| crystal | method | remark | electron barrier [eV] |
|---|---|---|---|
| a-Sm0.9Al0.1O1.5/GaSb interface | ML-r2SCAN with hybrid band edges | a learned potential made the glass; this method failed a lab check; 4f levels left out | 2.05 |
| a-AlO1.29N0.14/3C-SiC interface | ML-r2SCAN with hybrid band edges | a learned potential made the glass; this method failed a lab check | 2.29 |
| a-Al0.7Ca0.3O1.35/single-layer WS2 interface | ML-r2SCAN with hybrid band edges | a learned potential made the glass; this method failed a lab check | 2.65 |
| a-Hf0.7P0.3O2.15/InGaAs2 interface | ML-r2SCAN with hybrid band edges | a learned potential made the glass; this method failed a lab check | 3.54 |
| amorphous Si0.7Pr0.3N1.23 on GaN | ML-r2SCAN with hybrid band edges | a learned potential made the glass; this method failed a lab check; 4f levels left out | 1.27 |
| a-Al0.6Mg0.4O1.3/GaN interface | ML-r2SCAN with hybrid band edges | a learned potential made the glass; this method failed a lab check | 2.02 |
| a-Si0.7Ta0.3O2.15/InGaAs2 interface | ML-r2SCAN with hybrid band edges | a learned potential made the glass; this method failed a lab check | 3.08 |
| a-Ti0.8B0.2O1.9/4H-SiC interface | ML-r2SCAN with hybrid band edges | a learned potential made the glass; this method failed a lab check | -0.21 |
| a-Si0.6Ca0.4O0.97N0.42/4H-SiC interface | ML-r2SCAN with hybrid band edges | a learned potential made the glass; this method failed a lab check | 1.56 |
| a-B0.5Ga0.5O1.29N0.14/4H-SiC interface | ML-r2SCAN with hybrid band edges | a learned potential made the glass; this method failed a lab check | 0.50 |
| a-Ge0.6Zr0.4O2/single-layer MoS2 interface | ML-r2SCAN with hybrid band edges | a learned potential made the glass; this method failed a lab check | 1.35 |
| a-B0.5La0.5O0.91N0.39/GaAs interface | ML-r2SCAN with hybrid band edges | a learned potential made the glass; this method failed a lab check | 2.01 |
| a-La0.6Mg0.4O1.3/GaN interface | ML-r2SCAN with hybrid band edges | a learned potential made the glass; this method failed a lab check | 1.56 |
| a-Al0.9Ti0.1Te1.55/Si interface | ML-r2SCAN with hybrid band edges | a learned potential made the glass; this method failed a lab check | 1.26 |
| amorphous Tm0.7Sr0.3O1.35 on Si3Ge | ML-r2SCAN with hybrid band edges | a learned potential made the glass; this method failed a lab check; 4f levels left out | 1.76 |
| a-Ta2Ge2O9/InGaAs2 interface | ML-r2SCAN with hybrid band edges | a learned potential made the glass; this method failed a lab check | 2.26 |